Estimated by a model fitted to DFT

At the ML-predicted r2SCAN+rVV10 level, Pm-3m PdCu3(100) on P-3m1 PtS2(0001) (remark: this method failed a lab check: work of separation) shows an interface separation energy of 1.58 J m⁻².

According to ML-predicted r2SCAN+rVV10, the Mo$_2$C (101) (ζ-Fe2N structure)–Pt (001) interface (remark: this method has passed no lab check, and failed one on pairs that react) has a work of interfacial separation per unit area of 4.57 J m⁻².

According to ML-predicted r2SCAN+rVV10, P-62m Pt2Ge(10-10) on P63/mmc Hf2S(0001) has an interface separation energy of 4.9 J m⁻².